{"formula": "β-Ga₁.₂₅Al₀.₇₅O₃/β-In₀.₅Al₁.₅O₃ heterostructure, coherently strained to (2̄01)-oriented β-Al₀.₅Ga₁.₅O₃", "xc": "an ML model of a dielectric-dependent hybrid + spin-orbit coupling", "remark": "this method failed a lab check", "electron barrier from the first layer into the second [eV]": 0.35}
{"formula": "BaGe₀.₅Sn₀.₅O₃/SrSnO₃ heterostructure, coherently strained to (001)-oriented Ba₀.₅Ca₀.₅Hf₀.₅Ti₀.₅O₃", "xc": "an ML model of a dielectric-dependent hybrid + spin-orbit coupling", "remark": "this method failed a lab check", "electron barrier from the first layer into the second [eV]": 1.91}
{"formula": "KNb₀.₇₅Ta₀.₂₅O₃/Ba₀.₅Ca₀.₅Zr₀.₂₅Hf₀.₇₅O₃ heterostructure, coherently strained to (001)-oriented PbSnO₃", "xc": "an ML model of a dielectric-dependent hybrid + spin-orbit coupling", "remark": "this method failed a lab check", "electron barrier from the first layer into the second [eV]": 2.47}
{"formula": "β-Al₀.₂₅In₀.₅Ga₁.₂₅O₃/β-Al₀.₇₅In₀.₅Ga₀.₇₅O₃ heterostructure, coherently strained to (010)-oriented β-In₀.₂₅Ga₁.₇₅O₃", "xc": "an ML model of a dielectric-dependent hybrid + spin-orbit coupling", "remark": "this method failed a lab check", "electron barrier from the first layer into the second [eV]": 0.27}
{"formula": "β-Ga₁.₂₅Al₀.₇₅O₃/β-AlGa₀.₅In₀.₅O₃ heterostructure, coherently strained to (001)-oriented β-In₀.₂₅Ga₁.₇₅O₃", "xc": "an ML model of a dielectric-dependent hybrid + spin-orbit coupling", "remark": "this method failed a lab check", "electron barrier from the first layer into the second [eV]": -0.36}
{"formula": "KTaO₃/SrZrO₃ heterostructure, coherently strained to (001)-oriented PbSnO₃", "xc": "an ML model of a dielectric-dependent hybrid + spin-orbit coupling", "remark": "this method failed a lab check", "electron barrier from the first layer into the second [eV]": 1.84}
{"formula": "La₀.₅Bi₀.₅Ga₀.₅Y₀.₅O₃/Pb₀.₅Ca₀.₅SnO₃ heterostructure, coherently strained to (001)-oriented Y₀.₅Bi₀.₅ScO₃", "xc": "an ML model of a dielectric-dependent hybrid + spin-orbit coupling", "remark": "this method failed a lab check", "electron barrier from the first layer into the second [eV]": -0.64}
{"formula": "NaSbO3/LaScO3 on KNbO3(001)", "xc": "an ML model of a dielectric-dependent hybrid + spin-orbit coupling", "remark": "this method failed a lab check", "electron barrier from the first layer into the second [eV]": 3.91}
{"formula": "Ba0.5Pb0.5TiO3/CaHf0.25Sn0.75O3 on SrTiO3(001)", "xc": "an ML model of a dielectric-dependent hybrid + spin-orbit coupling", "remark": "this method failed a lab check", "electron barrier from the first layer into the second [eV]": 1.68}
{"formula": "β-Ga₂O₃/β-Ga₀.₇₅Al₁.₂₅O₃ heterostructure, coherently strained to (010)-oriented β-Al₀.₂₅In₀.₅Ga₁.₂₅O₃", "xc": "an ML model of a dielectric-dependent hybrid + spin-orbit coupling", "remark": "this method failed a lab check", "electron barrier from the first layer into the second [eV]": 1.18}
{"formula": "Pb₀.₅Sr₀.₅ZrO₃/Sr₀.₅Ba₀.₅TiO₃ heterostructure, coherently strained to (001)-oriented KNbO₃", "xc": "an ML model of a dielectric-dependent hybrid + spin-orbit coupling", "remark": "this method failed a lab check", "electron barrier from the first layer into the second [eV]": -1.42}
{"formula": "Pb₀.₅Ca₀.₅ZrO₃/PbSnO₃ heterostructure, coherently strained to (001)-oriented SrSnO₃", "xc": "an ML model of a dielectric-dependent hybrid + spin-orbit coupling", "remark": "this method failed a lab check", "electron barrier from the first layer into the second [eV]": -1.78}
{"formula": "β-AlGaO₃/β-Al₀.₇₅In₀.₅Ga₀.₇₅O₃ heterostructure, coherently strained to (010)-oriented β-Al₀.₅In₀.₂₅Ga₁.₂₅O₃", "xc": "an ML model of a dielectric-dependent hybrid + spin-orbit coupling", "remark": "this method failed a lab check", "electron barrier from the first layer into the second [eV]": -1.08}
{"formula": "β-Al₀.₅In₀.₂₅Ga₁.₂₅O₃/β-Ga₁.₅Al₀.₅O₃ heterostructure, coherently strained to (2̄01)-oriented β-Al₁.₅Ga₀.₅O₃", "xc": "an ML model of a dielectric-dependent hybrid + spin-orbit coupling", "remark": "this method failed a lab check", "electron barrier from the first layer into the second [eV]": 0.18}
{"formula": "AgNbO₃/Pb₀.₅Ba₀.₅TiO₃ heterostructure, coherently strained to (001)-oriented GdScO₃", "xc": "an ML model of a dielectric-dependent hybrid + spin-orbit coupling", "remark": "this method failed a lab check", "electron barrier from the first layer into the second [eV]": 0.37}
{"formula": "La₀.₅Y₀.₅Al₀.₂₅In₀.₇₅O₃/Y₀.₅Bi₀.₅Ga₀.₇₅Lu₀.₂₅O₃ heterostructure, coherently strained to (001)-oriented KNbO₃", "xc": "an ML model of a dielectric-dependent hybrid + spin-orbit coupling", "remark": "this method failed a lab check", "electron barrier from the first layer into the second [eV]": -0.29}
{"formula": "BaSn0.5Ti0.5O3/Ba0.5Sr0.5TiO3 on LaScO3(001)", "xc": "an ML model of a dielectric-dependent hybrid + spin-orbit coupling", "remark": "this method failed a lab check", "electron barrier from the first layer into the second [eV]": -1.11}
{"formula": "β-Ga₂O₃/β-Ga₀.₅Al₁.₅O₃ heterostructure, coherently strained to (001)-oriented β-Al₀.₇₅Ga₁.₂₅O₃", "xc": "an ML model of a dielectric-dependent hybrid + spin-orbit coupling", "remark": "this method failed a lab check", "electron barrier from the first layer into the second [eV]": 1.36}
{"formula": "BaZrO₃/YLu₀.₇₅Ga₀.₂₅O₃ heterostructure, coherently strained to (001)-oriented Sr₀.₅Pb₀.₅Zr₀.₂₅Hf₀.₇₅O₃", "xc": "an ML model of a dielectric-dependent hybrid + spin-orbit coupling", "remark": "this method failed a lab check", "electron barrier from the first layer into the second [eV]": 1.26}
{"formula": "CaSnO₃/SrSnO₃ heterostructure, coherently strained to (001)-oriented BaSn₀.₇₅Ge₀.₂₅O₃", "xc": "an ML model of a dielectric-dependent hybrid + spin-orbit coupling", "remark": "this method failed a lab check", "electron barrier from the first layer into the second [eV]": -0.23}
{"formula": "β-Ga₁.₅In₀.₅O₃/β-Al₀.₅In₀.₂₅Ga₁.₂₅O₃ heterostructure, coherently strained to (2̄01)-oriented β-Ga₂O₃", "xc": "an ML model of a dielectric-dependent hybrid + spin-orbit coupling", "remark": "this method failed a lab check", "electron barrier from the first layer into the second [eV]": 0.44}
{"formula": "LaSc₀.₇₅Al₀.₂₅O₃/CaSnO₃ heterostructure, coherently strained to (001)-oriented NdScO₃", "xc": "an ML model of a dielectric-dependent hybrid + spin-orbit coupling", "remark": "this method failed a lab check", "electron barrier from the first layer into the second [eV]": -2.35}
{"formula": "β-Al₀.₇₅In₀.₅Ga₀.₇₅O₃/β-Ga₁.₇₅In₀.₂₅O₃ heterostructure, coherently strained to (2̄01)-oriented β-Al₀.₅Ga₁.₅O₃", "xc": "an ML model of a dielectric-dependent hybrid + spin-orbit coupling", "remark": "this method failed a lab check", "electron barrier from the first layer into the second [eV]": -0.21}
{"formula": "Pb₀.₅Sr₀.₅SnO₃/BaTiO₃ heterostructure, coherently strained to (001)-oriented CaHf₀.₇₅Ti₀.₂₅O₃", "xc": "an ML model of a dielectric-dependent hybrid + spin-orbit coupling", "remark": "this method failed a lab check", "electron barrier from the first layer into the second [eV]": -0.44}
{"formula": "PbGe₀.₂₅Hf₀.₇₅O₃/CaTiO₃ heterostructure, coherently strained to (001)-oriented SrTiO₃", "xc": "an ML model of a dielectric-dependent hybrid + spin-orbit coupling", "remark": "this method failed a lab check", "electron barrier from the first layer into the second [eV]": -0.10}
{"formula": "BaTiO₃/Ag₀.₅Na₀.₅SbO₃ heterostructure, coherently strained to (001)-oriented YGa₀.₂₅Lu₀.₇₅O₃", "xc": "an ML model of a dielectric-dependent hybrid + spin-orbit coupling", "remark": "this method failed a lab check", "electron barrier from the first layer into the second [eV]": -1.33}
{"formula": "K0.5Na0.5TaO3/KTa0.5Sb0.5O3 on Ba0.5Pb0.5TiO3(001)", "xc": "an ML model of a dielectric-dependent hybrid + spin-orbit coupling", "remark": "this method failed a lab check", "electron barrier from the first layer into the second [eV]": 0.90}
{"formula": "Bi₀.₅Y₀.₅GaO₃/SrHfO₃ heterostructure, coherently strained to (001)-oriented BaTiO₃", "xc": "an ML model of a dielectric-dependent hybrid + spin-orbit coupling", "remark": "this method failed a lab check", "electron barrier from the first layer into the second [eV]": 0.94}
{"formula": "β-Ga₂O₃/β-AlGa₀.₇₅In₀.₂₅O₃ heterostructure, coherently strained to (010)-oriented β-Al₀.₇₅In₀.₅Ga₀.₇₅O₃", "xc": "an ML model of a dielectric-dependent hybrid + spin-orbit coupling", "remark": "this method failed a lab check", "electron barrier from the first layer into the second [eV]": 0.62}
{"formula": "Bi₀.₅La₀.₅ScO₃/SrHfO₃ heterostructure, coherently strained to (001)-oriented K₀.₅Ag₀.₅TaO₃", "xc": "an ML model of a dielectric-dependent hybrid + spin-orbit coupling", "remark": "this method failed a lab check", "electron barrier from the first layer into the second [eV]": 1.28}
{"formula": "β-Ga₁.₅In₀.₅O₃/β-Ga₁.₇₅Al₀.₂₅O₃ heterostructure, coherently strained to (2̄01)-oriented β-Al₀.₇₅Ga₁.₂₅O₃", "xc": "an ML model of a dielectric-dependent hybrid + spin-orbit coupling", "remark": "this method failed a lab check", "electron barrier from the first layer into the second [eV]": 0.44}
{"formula": "β-Ga₂O₃/β-La₁.₅Y₀.₅O₃ heterostructure, coherently strained to (2̄01)-oriented β-Al₀.₅Ga₁.₅O₃", "xc": "an ML model of a dielectric-dependent hybrid + spin-orbit coupling", "remark": "this method failed a lab check", "electron barrier from the first layer into the second [eV]": 1.91}